Calculated results with some random noise added

baddeleyite-type hafnia, (Y_Hf–Li_i) defect complex / approximate HSE06 / binding energy (positive if they attract) (Y_Hf(0) + Li_i(+1) → Y_Hf–Li_i(+1)): 0.11 eV